Estimates for ideal, clean interfaces

formula	functional	work of separation [J/m²]
cubic TiPtGe(100)/tetragonal BaO$_2$(001) junction	ML-estimated r2SCAN+rVV10	0.94